Estimates for ideal, clean interfaces

P21/m NbSe3(10-1) on a Fd-3m Ge(111) substrate by surrogate r2SCAN+rVV10 (remark: this method failed a lab check: work of separation) → separation work 0.6 J m-2
P4/mmm TiAl(001) on a Cmcm TiSi2(001) substrate by surrogate r2SCAN+rVV10 → separation work 4.5 J m-2
Fm-3m TaN(100) on a P6/mmm AlB2(0001) substrate by surrogate r2SCAN+rVV10 → separation work 3.6 J m-2
Pm-3m LaSn3(111) on a Fm-3m Ca(111) substrate by surrogate r2SCAN+rVV10 → separation work 1.6 J m-2
Fm-3m Au(110) on a Fm-3m NaBr(110) substrate by surrogate r2SCAN+rVV10 (remark: this method failed a lab check: work of separation) → separation work 0.6 J m-2
Cmcm NbB(001) on I4/mmm In(110) by surrogate r2SCAN+rVV10 → separation work 2.3 J m-2
Im-3m V(100) on F-43m SiGe(110) by surrogate r2SCAN+rVV10 (remark: this method failed a lab check: work of separation) → separation work 3.8 J m-2
Fm-3m TiC(100) on a Fm-3m GeTe(111) substrate by surrogate r2SCAN+rVV10 (remark: this method failed a lab check: work of separation) → separation work 0.8 J m-2
P4/mmm CoPt(100) on a P21 Te2O5(001) substrate by surrogate r2SCAN+rVV10 (remark: this method failed a lab check: work of separation) → separation work 1.8 J m-2
P63/mmc NbSe2(0001) on a P63/mmc Ti3Al(0001) substrate by surrogate r2SCAN+rVV10 → separation work 2.7 J m-2
I-42d AgAlSe2(101) on an Ibam Ba2ZnBi2(110) substrate by surrogate r2SCAN+rVV10 → separation work 0.7 J m-2
Cmcm ZrSi2(001) on a Fm-3m ZrB12(100) substrate by surrogate r2SCAN+rVV10 → separation work 2.6 J m-2
F-43m AlP(111)A on I41/amd BaCu2O2(001) by surrogate r2SCAN+rVV10 → separation work 1.7 J m-2
P63/mmc Zn(0001) on a Fddd Sc2Te3(001) substrate by surrogate r2SCAN+rVV10 (remark: this method failed a lab check: work of separation) → separation work 0.5 J m-2
F-43m BN(110) on a Fm-3m Cs2ZrCl6(100) substrate by surrogate r2SCAN+rVV10 → separation work 0.2 J m-2
Pm-3m TbMg(100) on a Fm-3m MgO(100) substrate by surrogate r2SCAN+rVV10 (remark: this method failed a lab check: work of separation) → separation work 1 J m-2
Pbcn Mo2C(111) on an Imm2 Cu2GeTe3(010) substrate by surrogate r2SCAN+rVV10 → separation work 2.2 J m-2
P63/mmc Pt2B(0001) on Fm-3m ScB12(110) by surrogate r2SCAN+rVV10 → separation work 4.1 J m-2
Fm-3m TaN(100) on an I4/mmm KrF2(101) substrate by surrogate r2SCAN+rVV10 (remark: this method failed a lab check: work of separation) → separation work 5 J m-2
Fdd2 Y3Ge5(011) on a Pm-3m PbTiO3(100) substrate by surrogate r2SCAN+rVV10 (remark: this method failed a lab check: work of separation) → separation work 2 J m-2
P6422 TaSi2(10-10) on a P4/mmm TiAl(001) substrate by surrogate r2SCAN+rVV10 → separation work 4.6 J m-2
Fm-3m HoAs(100) on Fd-3m Ge(110) by surrogate r2SCAN+rVV10 (remark: this method failed a lab check: work of separation) → separation work 1.2 J m-2
Fd-3m LuRh2(100) on a Cmcm ZrSi2(010) substrate by surrogate r2SCAN+rVV10 → separation work 4.9 J m-2
I4/mmm MoSi2(001) on a C2/m CuAl(10-1) substrate by surrogate r2SCAN+rVV10 → separation work 2.7 J m-2